monoclinic V₃Se₂S₂ in C2/m, Se hopping between interstitial positions, path: the easiest by ML-r2SCAN on a learned potential's paths => migration barrier 0.4 eV